Machine-learning estimates, not calculations

Formula, Symmetry, System, Theory, Migration barrier [eV]
ZrSiO4, I41/amd, "vanadium migration by the interstitial mechanism, zircon-type, charge +5", ML-estimated r2SCAN, 1.07
Ga2O3, C2/m, "Si migration by the interstitial mechanism, β-phase, charge 0", ML-estimated r2SCAN, 0.66
ZnO, -, "diffusion of interstitial Ar, net charge 0", ML-r2SCAN, 0.75
zircon-type HfSiO₄, "I4₁/amd, tetragonal", "diffusion of interstitial W, triply positive", ML-predicted r2SCAN, 1.01
BAs, F-43m, "Si migration by the interstitial mechanism, zinc-blende, charge 0", estimated r2SCAN, 1.16
Si, -, "vacancy-assisted diffusion of substitutional H on Si sites, singly positive", ML-estimated HSE06, 1.69
diamond-cubic C, "Fd-3m, cubic", "vacancy-assisted diffusion of substitutional Cu on C sites, net charge 0", ML-estimated HSE06, 7.13
ZnTe, F-43m, "Fe migration by the interstitial mechanism, zinc-blende, charge +2", surrogate HSE06, 0.61
4H-SiC, "P6₃mc, hexagonal", "diffusion of interstitial vanadium, singly negative", ML-estimated HSE06, 3.09
wurtzite BeO, "P6₃mc, hexagonal", "diffusion of interstitial S, doubly positive", ML-estimated r2SCAN, 1.84
rutile SnO₂, "P4₂/mnm, tetragonal", "diffusion of interstitial C, net charge 0", ML-estimated r2SCAN, 1.51
Si2N2O, Cmc21, "W migration by the interstitial mechanism, orthorhombic, charge 0", ML-predicted HSE06, 1.05
bulk 2H-WSe₂, "P6₃/mmc, hexagonal", "diffusion of interstitial S, net charge 0", ML-r2SCAN, 1.09
rhombohedral LaAlO₃, "R-3c, rhombohedral", "diffusion of interstitial Bi, singly positive", surrogate HSE06, 1.12
orthorhombic YF₃, "Pnma, orthorhombic", "diffusion of interstitial Ta, net charge +5", ML-estimated HSE06, 2.62
zinc blende ZnS, "F-43m, cubic", "vacancy-assisted diffusion of substitutional Si on Zn sites, doubly negative", surrogate r2SCAN, 1.69
Ir, -, vacancy-assisted diffusion of substitutional Ag on Ir sites, ML-predicted r2SCAN, 2.46
rhombohedral YOF, "R-3m, rhombohedral", "diffusion of interstitial Si, doubly positive", ML-estimated r2SCAN, 1.55
corundum Al₂O₃, "R-3c, rhombohedral", "vacancy-assisted diffusion of substitutional Cu on Al sites, net charge -4", estimated HSE06, 2.29
monoclinic ZrO₂, "P2₁/c, monoclinic", "diffusion of interstitial Te, net charge 0", ML-predicted HSE06, 1.92
SiO2, P3221, "B migration by the interstitial mechanism, α-quartz, charge +1", ML-r2SCAN, 1.69
cuprite Cu₂O, "Pn-3m, cubic", "diffusion of interstitial P, singly positive", ML-predicted r2SCAN, 0.86
monoclinic HfO₂, "P2₁/c, monoclinic", "diffusion of interstitial In, triply positive", ML-estimated r2SCAN, 2.35
anatase TiO₂, "I4₁/amd, tetragonal", "diffusion of interstitial Mo, net charge +6", ML-estimated r2SCAN, 2.35